# Values estimated by a neural network (not calculations)

ML-r2SCAN+rVV10 run on non-crystalline SiO2–Al2O3–ZrO2 (47.6 mol% SiO2, 19 mol% Al2O3, 33.3 mol% ZrO2) (remark: a learned potential made the glass) finished: density = 3.40 g/cm³
ML-r2SCAN run on non-crystalline Al2O3–GeO2–SnO2–SrO (34.2 mol% Al2O3, 28.2 mol% GeO2, 24.2 mol% SnO2, 13.4 mol% SrO) (remark: a learned potential made the glass) finished: static dielectric constant = 10.0